ScPd$_{3}$/gallium nitride (10-10) Schottky junction
functional: ML-r2SCAN with HSE06 band edges
remark: this method failed a lab check
barrier height Φ$_{Bn}$: 0.88 eV

ErH2 on SiGe(001)
functional: ML-r2SCAN with HSE06 band edges
remark: this method failed a lab check; 4f levels left out
barrier height Φ$_{Bn}$: 0.33 eV